## I4/m Zr5Te4(100) on a P63mc InN(0001)A substrate
ML-r²SCAN+rVV10 results
remark: this method failed a lab check
work per unit area to separate the interface into two free surfaces: 1.82 J/m²

## CdInPS [R3m]
ML-r²SCAN+rVV10, quasi-harmonic to first order results
mean linear thermal expansion coefficient at room temperature from r2SCAN: 4.2 ppm/K

## ZrZn2Co [R-3m]
ML-r²SCAN results
shear elastic modulus: 50 GPa

## Ca2GaF7 [Pnma]
ML-r²SCAN results
remark: without LO-TO splitting
ω_max(Γ): 577 1/cm

## Sr8O7(O2) [P4/mmm]
ML-DD-r²SCANH with spin-orbit coupling results
estimated E_gap: 5.82 eV

## Fe2InIrO6 [P21/c]
ML-r²SCAN results
effective mass of holes: 4.3 mₑ

## CsNaSiSeTe2 [C2/m]
ML-r²SCAN+rVV10 results
effective mass of holes: 1.39 mₑ

## O in Rh at 850 K
ML-r²SCAN results
GB segregation free energy: -1.12 eV

## Ga2AsP(110)/MoRh3 interface
ML-r²SCAN with HSE06 band edges results
remark: this method failed a lab check
n-type SBH: 1.03 eV

## In0.0625Al0.9375As0.8125P0.1875/ZnSe heterostructure (substrate: Ge(110))
ML-HSE06 + spin-orbit coupling results
remark: this method failed a lab check
conduction band step from In0.0625Al0.9375As0.8125P0.1875 to ZnSe: -0.12 eV

## MnCrVO6 [P42nm]
ML-r²SCAN+U results
remark: without LO-TO splitting
ω_max(Γ): 788 1/cm

## La10InSn3Bi7 [P-4m2]
ML-r²SCAN+rVV10 results
estimated E_gap: 0.00 eV

## amorphous Ge55Si31Al14 oxynitride with 33% N
ML-r²SCAN results
remark: a learned potential made the glass
static relative permittivity: 7.8

## BaCu2Te2 [Pnma], (100) slab, from the bulk band edges
ML-HSE results
VBM depth below vacuum: 3.77 eV

## Co3MnSe4 [P2/m], (115) slab
ML-r²SCAN+rVV10 results
surface energy γ: 0.61 J/m²

## M'-ytterbium orthotantalate, cadmium at the ytterbium position
an ML model of the study of a defect (r²SCAN, against HSE06's band edges) results
remark: further charges may be stable
defect formation energy E_f (E_F at midgap, most favorable chemical potentials): 0.96 eV

## BaPt2P3 [P21/c], C on P's site, in the growth that favours it most
ML-r²SCAN with HSE06 band edges results
remark: further charges may be stable
formation energy for E_F in the middle of the band gap: 2.11 eV

## AlTl3In6P2S13 [C2], (010) slab, from the bulk band edges
ML-HSE results
VBM depth below vacuum: 6.43 eV

## RbAmZn2Mo3O11 [Fdd2]
ML-r²SCAN+U results
compression modulus: 110 GPa

## Na4Np3Cd6S24 [R3]
ML-r²SCAN+rVV10 results
effective mass of holes: 5.0 mₑ

## Hf5C2 [P63/mmc]
ML-r²SCAN results
electron-phonon resistivity at 300 K: 72 μΩ cm

## Si0.15625Ge0.84375/GaAs0.625P0.375 on InP(001)
ML-HSE06 + spin-orbit coupling results
remark: this method failed a lab check
conduction band step from Si0.15625Ge0.84375 to GaAs0.625P0.375: 0.20 eV

## Pa-3 PdSb2(100) on an I4/mmm K2MgH4(001) substrate
ML-r²SCAN+rVV10 results
remark: this method failed a lab check
work per unit area to separate the interface into two free surfaces: 0.31 J/m²

## P6/mmm YB2(10-10) on a Pmmm KAuO2(011) substrate
ML-r²SCAN+rVV10 results
remark: this method failed a lab check
work per unit area to separate the interface into two free surfaces: 3.73 J/m²